A fitted model's guesses for real and hypothetical materials (not first-principles results).

Compound  Symmetry  Theory  Largest gap in the vibrational density of states (VDOS) [cm⁻¹]
AlCoGaO4  P4_1, tetragonal  ML-r2SCAN+U  9